| formula | space group | case | functional | vacuum work function [eV] |
|---|---|---|---|---|
| (210)-oriented PbNa$_3$C surface | Pm$\bar{3}$m, #221 | - | ML-r²SCAN | 2.6 |
| Zn4Ta25O40 | P2/m | (100) surface | ML-r²SCAN | 4.1 |
| (10$\bar{1}$)-oriented SnOSe surface | P2$_1$/m, #11 | - | ML-r2SCAN+rVV10 | 5.6 |
| (113)-oriented Rh$_2$Tc$_3$Co$_6$Al$_{12}$Ta$_8$ surface | P4/mmm, #123 | - | ML-r²SCAN | 4.6 |
| (100)-oriented B2 ZnHo surface | - | - | ML-r²SCAN | 3.9 |
| (100)-oriented Mo$_2$Ni$_2$Zn$_{20}$YCa surface | I$\bar{4}$m2, #119 | - | ML-DFT-LDA | 4.3 |
| (001)-oriented Ti$_2$Al$_2$FeNi$_2$Sb$_4$Pt surface | I$\bar{4}$2d, #122 | - | ML-r²SCAN | 4.3 |
| Ni2MnAs | Fm-3m | (111) surface | ML-r²SCAN | 4.9 |
| ScNb6Zn6 | Imma | (010) surface | ML-r²SCAN | 4.1 |
| (100)-oriented Hf$_6$MgZr$_4$Sb$_4$RhN$_2$ surface | P4/mmm, #123 | - | ML-r²SCAN | 3.6 |
| (101)-oriented AlPd$_2$ surface | Pnma, #62 | - | ML-r²SCAN | 4.7 |
| (110)-oriented BeIrTi$_2$ surface | Fm$\bar{3}$m, #225 | - | ML-r²SCAN | 4.2 |